Predictions of a model fitted to DFT for known or invented materials.

bilayer ZrTeS | ML-r²SCAN+rVV10 (remark: this method failed a lab check) | work of separation 0.283 J m-2
double-layer WAg2S4 | ML-r²SCAN+rVV10 (remark: this method failed a lab check) | work of separation 0.235 J m-2
double-layer NbOsS4 | ML-r²SCAN+rVV10 (remark: this method failed a lab check) | work of separation 0.370 J m-2
double-layer Mn3Te4 | ML-r²SCAN+rVV10 (remark: this method failed a lab check) | work of separation 0.505 J m-2
double-layer NiCoTe4 | ML-r²SCAN+rVV10 (remark: this method failed a lab check) | work of separation 0.712 J m-2
double-layer LuAgP2Se6 | ML-r²SCAN+rVV10 (remark: this method failed a lab check) | work of separation 0.256 J m-2
double-layer Ta2MoS6 | ML-r²SCAN+rVV10 (remark: this method failed a lab check) | work of separation 0.368 J m-2
MgCl2 homobilayer (parent space group 164) | ML-r²SCAN+rVV10 (remark: this method failed a lab check) | work of separation 0.168 J m-2
double-layer MgGa2Se4 | ML-r²SCAN+rVV10 (remark: this method failed a lab check) | work of separation 0.246 J m-2
double-layer MgCl2(H2O)2 | ML-r²SCAN+rVV10 (remark: this method failed a lab check) | work of separation 0.414 J m-2
double-layer Bi2Se3 | ML-r²SCAN+rVV10 (remark: this method failed a lab check) | work of separation 0.287 J m-2
double-layer VS2Cl2 | ML-r²SCAN+rVV10 (remark: this method failed a lab check) | work of separation 0.223 J m-2